crystal, symmetry, functional, remark, result
Co₄ThLaB₄, #123, ML-r²SCAN, -, predicted E_g 0.00 eV
amorphous SiO₂–HfO₂ dielectric stack incorporating a layer of Al–Na–O with cation fractions of 75% Al and 25% Na, -, ML-r²SCAN, a learned potential made the glass; this method failed a lab check; the HfO2 is largely crystalline, ΔV_th -0.460 V